Approximate values from a learned model for real and hypothetical materials (not simulated directly):

Ti15ReN8 [Imm2, no. 44] | ML-r2SCAN | E_form -1.4 eV per atom
PdGa2O2(PO4) [C2/m], (13-2) surface | ML-r2SCAN | surface formation energy 0.9 J/m²
NiHg14As32Pt [P-1, no. 2] | ML-r²SCAN+rVV10 | bulk elastic modulus 38 GPa
Li2PdO2 [Immm], O vacancy | ML-DD-RSH-CAM (remark: further charges may be stable) | (−/0) level relative to the valence band maximum 3.3 eV
Al-Ti-O glass (cation ratio Al:Ti = 66:34) | ML-r2SCAN (remark: a learned potential made the glass) | total dielectric constant (electronic + ionic) 14
SrCo4Zn8 [I4/mmm, no. 139], (100)-oriented surface | ML-r2SCAN | E_ads(O) from r2SCAN -1.0 eV
Pd8As2P [C2/m] | ML-r2SCAN | estimated band gap E_g 0.0 eV
Hf3Nb3Zn6Pd28 [I4/mmm, no. 139] | ML-r2SCAN | shear modulus 74 GPa
Ba3GaO4F [I4/mcm, no. 140], (101)-oriented surface | ML-r2SCAN | surface formation energy 0.7 J/m²
Au, Cu at infinite dilution | ML-r2SCAN | enthalpy of solution from the pure element 0.0 eV
Sc7Fe2Te3S9 [R3m, no. 160] | ML-r2SCAN | low-frequency dielectric constant 20
RbThAgPo3 [Cmcm, no. 63] | ML-r²SCAN+rVV10 (remark: without LO-TO splitting) | top zone-centre optical mode 139 1/cm